Values estimated by a neural network for real and hypothetical materials (not simulated directly).

[ML-r2SCAN+rVV10] K7Nb4S12 [P-62m]: atomisation energy per atom = 4.47 eV/atom
[ML-r2SCAN+U] Pt3NiAc4O16 [No. 109]: mass density = 8.89 g/cc
[ML-r2SCAN] Mn5Si2Sn3Sb3As2 [No. 164]: energy of the lowest non-ferromagnetic order relative to the ferromagnetic state = -20 meV per magnetic atom
[ML-r2SCAN+U] CoBaF4 [No. 9]: m_dh* = 24.1 m₀